Li₂MgO₈Ti₃ (space group P6₃mc) by ML-DFT (r2SCAN) → lattice contribution to the permittivity ε_latt 33.6